CaO(100) with a cubic PbTiO₃(100) overlayer, fit 2 by ML-r2SCAN+rVV10 (remark: this method failed a lab check) → interfacial work of separation 1.19 J/m2